Rough figures, taken from calculations and perturbed at random.

The predicted ΔSBH for electrons for an atom of carbon neighbouring 3 Ti in a cavity of the amorphous Ti$_{0.62}$Si$_{0.38}$ overlayer contacting the Si substrate (site 1 of sample 2), using approximate HSE06 with spin–orbit coupling, is -0.07 eV.
Question: For Zr on Si's site next to a vacancy of Si in α-quartz SiO2 (P3221) (remark: a lower state of Zr_Si–v_Si(+1) may be missing; Zr_Si–v_Si can rearrange into a lower defect), what is the (+1/0) charge transition level above the VBM in approximate HSE? Answer: 1.13 eV.
For reference, the approximate HSE06 with spin–orbit coupling band offset CBM(CdS$_{0.4375}$Te$_{0.5625}$) − CBM(Hg$_{0.125}$Cd$_{0.875}$S$_{0.25}$Se$_{0.75}$) for the junction between Hg$_{0.125}$Cd$_{0.875}$S$_{0.25}$Se$_{0.75}$ and CdS$_{0.4375}$Te$_{0.5625}$ grown on ZnTe(001) is about 0.42 eV.
The approximate r²SCAN ΔE$_m$ for migration in the (0 0 1) plane for diffusion of yttrium-site lanthanum via yttrium vacancies in rhombohedral YOF (R$\bar{3}$m, No. 166, rhombohedral, triply negative) is about 3.71 eV.
The E$_{rel}$ (lowest found at r = 3.64 Å, q = -1, zero at the nearest pair) for a hafnium substitutional on gallium neighboring a carbon substitutional on oxygen (Hf$_{\mathrm{Ga}}$–C$_{\mathrm{O}}$) in monoclinic Ga$_2$O$_3$, according to approximate r²SCAN, is about -0.18 eV.
Result for an Ag$_3$Sb/GaN (0001) Schottky junction (remark: this method failed its lab check), approximate r2SCAN with HSE06 band edges level, Schottky barrier height for holes: 2.64 eV.
According to approximate r²SCAN, the energy barrier for migration along [0 0 1] for interstitial nickel (Ni$_{\mathrm{i}}$) diffusion in tetragonal HfSiO$_4$ (I4$_1$/amd, No. 141, zircon-type, doubly positive, unpaired electrons: 2) equals about 1.2 eV.
Note that the approximate r²SCAN bulk-to-interface segregation energy ΔE$_{seg}$ (In$_{0.5}$Ga$_{0.5}$P bulk reference) for substitutional Be on the Ga or In site at the In$_{0.5}$Ga$_{0.5}$P/GaAs(001) heterointerface (0.78×10¹⁴ per cm²) is -0.17 eV.
Density functional theory with approximate r²SCAN puts the bulk-to-interface segregation energy ΔE$_{seg}$ (GaAs bulk reference) for the O-on-As substitutional defect at the interface of Al$_{0.5}$Ga$_{0.5}$As on (001)-oriented GaAs (1.56×10¹⁴ per cm²) at -1.1 eV.
The approximate r²SCAN functional places the unrelaxed interfacial separation energy per unit area for the crystalline TaVN$_2$/a-HfSiO$_4$ interface (remark: a learned potential made the glass) at about 1.57 J/m².
The approximate r2SCAN+rVV10 with HSE06 band edges data give the band offset VBM(HfSiO$_4$) − VBM(SrIn$_2$O$_4$) for I41/amd HfSiO4(100) on Pnma SrIn2O4(100) as about -0.3 eV.
System: Ga for Si in plane 5 (site 1, with 4 Si as neighbours) at a contact of amorphous Ti0.50Si0.50 on Si, sample 7; functional: approximate r2SCAN (VASP, relaxed); ΔE$_{seg}$ (bulk reference): about -0.27 eV.
We consider Sc migration by the vacancy mechanism in MgO (Fm-3m, rock-salt, on Mg's site, paired with a vacancy of Mg, charge -1), for which the approximate r²SCAN highest transition state energy for dopant hopping is 2.94 eV.
Within approximate HSE, the binding energy for Sr$_{\mathrm{Zr}}^{-2}$ + Y$_{\mathrm{Zr}}^{-1}$ → (Sr$_{\mathrm{Zr}}$–Y$_{\mathrm{Zr}}$)$^{-3}$ (positive if bound) for an yttrium substitutional on zirconium neighboring a strontium substitutional on zirconium (Y$_{\mathrm{Zr}}$–Sr$_{\mathrm{Zr}}$) in monoclinic ZrO$_2$ (P2$_1$/c, No. 14) comes to about 0.1 eV.
The approximate HSE functional places the three-dimensional migration energy for interstitial palladium (Pd$_{\mathrm{i}}$) diffusion in cubic ZnS (F$\bar{4}$3m, No. 216, zinc-blende, net charge 0) at about 0.65 eV.
In the approximate r2SCAN (Ansatz, on a learned potential's structure, mesh ang: 32) description of a Ru (20$\bar{2}$1) grain boundary with interstitial P at site 1 and substitutional O at the loose site, the average segregation energy per defect is about -1.3 eV.
For the ΔE$_{seg}$ (bulk reference) of the Si/amorphous Ti$_{0.50}$Si$_{0.50}$ interface (sample 26) with Sb in place of Si at site 2 of layer 2 (neighboring atoms: 1 Ti and 4 Si), approximate HSE06 with spin–orbit coupling yields about -0.4 eV.
